Values estimated by a neural network for materials that may not exist (not calculations)

single-layer HfSe$_2$/Cu(110) / ML-r²SCAN+rVV10 / unrelaxed work of separation W$_{sep}$: 1.00 J m-2